Estimates for ideal, clean interfaces

Compound & Functional & Remark & Result \\
\hline
P63/mmc Ru(0001) on P63/mcm Nb5N6(0001) & ML-predicted r2SCAN+rVV10 & - & ideal work of separation (W_sep) 2.63 J m⁻² \\
cubic LaH2(111)/rhombohedral Fe2O3(0001) interface & ML-predicted r2SCAN+rVV10 & this method failed a lab check: work of separation & ideal work of separation (W_sep) 2.27 J m⁻² \\
cubic CoGa(110)/cubic NiAl(111) interface & ML-predicted r2SCAN+rVV10 & - & ideal work of separation (W_sep) 3.22 J m⁻² \\
hexagonal Hf2S(0001)/rhombohedral RbTmS2(10-14) interface & ML-predicted r2SCAN+rVV10 & this method failed a lab check: work of separation & ideal work of separation (W_sep) 1.91 J m⁻² \\
cubic LiGa(110)/cubic Mg2Si(110) interface & ML-predicted r2SCAN+rVV10 & this method failed a lab check: work of separation & ideal work of separation (W_sep) 1.6 J m⁻² \\
Fm-3m CeO2(111) on Fd-3m Y2Ti2O7(110) & ML-predicted r2SCAN+rVV10 & - & ideal work of separation (W_sep) 0.92 J m⁻² \\
Pt(001) on a ZnF2(110) (rutile type) substrate & ML-predicted r2SCAN+rVV10 & this method failed a lab check: a work of adhesion's change between two substrates & separation work 0.63 J m⁻² \\
orthorhombic Y3Ge5(011)/tetragonal TaNi2(001) interface & ML-predicted r2SCAN+rVV10 & - & ideal work of separation (W_sep) 3.4 J m⁻² \\
Pnma Co2Si(100) on Pbam Pb3O4(100) & ML-predicted r2SCAN+rVV10 & this method failed a lab check: work of separation & ideal work of separation (W_sep) 2.11 J m⁻² \\
TiSi2(021) [Cmcm]/orthorhombic HfSi(001) interface & ML-predicted r2SCAN+rVV10 & - & ideal work of separation (W_sep) 2.53 J m⁻² \\
cubic SiC2N4(100)/monoclinic LuTaO4(11-1) interface & ML-predicted r2SCAN+rVV10 & - & ideal work of separation (W_sep) 0.97 J m⁻² \\
cubic K2Se(110)/trigonal Si3N4(10-10) interface & ML-predicted r2SCAN+rVV10 & - & ideal work of separation (W_sep) 1.95 J m⁻² \\